These calculated values have been blurred a little, so none is exact

approximate hybrid DFT (HSE06) gives the complex formed by C on the O site and F on the O site (CO–FO) in m-HfO$_{2}$ a (2+/4+) level relative to the valence band maximum of 2.68 eV.